# Surrogate-model predictions for possibly hypothetical materials (not first-principles results)

Within ML-r2SCAN+rVV10, monolayer PtSe2 on a TiN (100) electrode is found to have an unrelaxed work of adhesion of 1.02 J/m^2. The (0001) surface of SrZn(GeO3)2 in R-3 (from the bulk band edges) was studied in ML-DFT-r2SCAN, where its IP equals 4.51 eV. HfTi2Ge in P4_2/n, no. 86 was studied in ML-DFT-r2SCAN, where its shear modulus μ equals 69 GPa. H16C13N3O5 in R-3, no. 148 was studied in ML-r2SCAN+rVV10, where its me* equals 9.7 m_0. Within ML-r2SCAN+rVV10 with HSE06 band edges, a Mn3Ga (001) contact to hexagonal CdSe (10-10) (remark: this method failed a lab check) is found to have an Ec − EF at the interface of -0.08 eV. Ga3Sb2P in I-4m2, no. 119 was studied in ML-r2SCAN+rVV10, where its enthalpy of formation equals -0.25 eV/atom. Within an ML model of the study of adsorption in HSE06 (starting from r2SCAN's structures), the (11-20) surface of K4LiPa4Ag3Te12 in R3m is found to have a ΔE_ads(OH) at the HSE06 level of -1.39 eV. YRh2 on top of AlGaAs2 (001) was studied in ML-r2SCAN with HSE06 band edges (remark: this method failed a lab check), where its Ec − EF at the interface equals 0.62 eV. C18H24K2O8S2 in P-1 was studied in ML-r2SCAN+rVV10, where its enthalpy of formation equals -0.45 eV/atom. amorphous SiMgTaOx (Si:Mg:Ta = 54:38:8) was studied in ML-r2SCAN+rVV10 (remark: a learned potential made the glass), where its formation energy equals -2.99 eV/atom. Li4Zn3V3O12Cl in P-43n, no. 218 was studied in ML-r2SCAN+U (remark: without LO-TO splitting), where its highest optical phonon frequency at Γ equals 904 cm^-1. Within ML-r2SCAN+rVV10 with HSE06 band edges, monolayer Bi2Se3 on ZrTe2 (remark: this method failed a lab check) is found to have an Ec − EF at the interface of -0.36 eV. Within ML-DFT-r2SCAN, NdTl3 in Pm-3m is found to have a plasma energy ħω_p of 6.12 eV. Ca2Zn6P5 in I4/mmm, no. 139 was studied in ML-DFT-r2SCAN, where its electron-phonon resistivity at 300 K equals 66 μΩ-cm. Within ML-r2SCAN+rVV10, monolayer MoSi2N4 on a ZrSiS electrode is found to have an unrelaxed work of adhesion of 0.32 J/m^2. Within ML-DFT-r2SCAN, SrN on amorphous Al2O3 (remark: a learned potential made the glass) is found to have an unrelaxed W_sep of 2.08 J/m^2.